Surrogate-model predictions for real and hypothetical materials:

[ML-r2SCAN+U+rVV10] Tl3CoCl5 [#140]: hole mass = 1.59 m_e
[ML-r2SCAN+rVV10] CsYCdS3 [Cmcm], (010) surface: ionization energy = 3.38 eV
[ML-r²SCAN] amorphous Ga73H14Al13 at 2.004 g/cm³ (remark: a learned potential made the glass): static dielectric constant = 17.7
[ML-r2SCAN+rVV10] cerium brannerite (CeTi2O6): bulk modulus = 164 GPa
[ML-r2SCAN+D3] Ge27As16Te57 glass (remark: a learned potential made the glass): formation energy = 0.08 eV/atom
[ML-r2SCAN+rVV10 on a learned potential's paths] Mg5Zn2Hg3Te10 [#82], Te interstitial migration, path: the easiest: migration barrier = 0.27 eV
[ML-r2SCAN+rVV10] Ca2SbO [#99]: shear modulus = 26.8 GPa
[ML-r2SCAN+U] Sm2NiPtO6 [#14]: bulk modulus = 184 GPa
[ML-r2SCAN+rVV10] BaSi3Sn4Te8Rh3 [#166]: bulk modulus = 56 GPa
[ML-HSE06] RbReF6 [#166]: estimated band gap = 1.79 eV
[ML-r2SCAN+rVV10] Ccce AuSn4(001) on C2/m TiO(20-1) (remark: this method failed a lab check): work of separation = 1.73 J/m²
[ML-r²SCAN] largely disordered LaTc on amorphous HfO2 (remark: a learned potential made the glass): unrelaxed work of separation = 3.43 J/m²
[ML-r2SCAN+rVV10] Rb2Sn9Te15Pb5 [#1]: electron effective mass = 0.36 electron masses
[ML-r2SCAN+rVV10] film of MgPdF6 (0001) on GaAs (100), coincidence cell 2 (remark: this method failed a lab check): work of separation = 2.45 J/m²
[ML-r2SCAN with HSE06's shift] Ge27In13S51Te9 glass (remark: a learned potential made the glass; this method failed a lab check): estimated Tauc gap = 1.37 eV
[ML-HSE06 + SOC] In0.8125Al0.1875As0.8125Sb0.1875–CdS0.25Se0.6875Te0.0625 heterointerface on In0.75Al0.25As(001) (remark: this method failed a lab check): electron barrier from the first layer into the second = -0.08 eV
[ML-r²SCAN] Ba2ScCu2TaO8 [P4/mmm], (100) surface: surface energy = 1.14 J/m²
[ML-r2SCAN+rVV10 with HSE06 band edges] WN (0001)/InGaP2 (112) [zincblende (110)] (remark: this method failed a lab check): electron barrier = 0.57 eV
[ML-r2SCAN+rVV10, without spin-orbit coupling, over all directions] FrLaSe2 [#166]: electron effective mass = 0.57 electron masses
[ML-r2SCAN+rVV10] 90.7SiO2–6.6Al2O3–2.7Ga2O3 glass (mol%) (remark: a learned potential made the glass): formation energy = -2.93 eV/atom
[ML-r²SCAN] Bi4InS7 [#8]: phonon-limited resistivity at 300 K = 179 μΩ cm
[ML-r2SCAN+rVV10] Ge33As41Se26 glass (remark: a learned potential made the glass): formation energy = 0.00 eV/atom
[ML-r2SCAN+rVV10] film of BaMoO3 (100) on TmTl (110) (remark: this method failed a lab check): work of separation = 2.37 J/m²
[ML-HSE06] Li2GdYF8 [#82], F_{Gd} defect (remark: further charges may be stable): transition level above valence band (0/-1) = 2.90 eV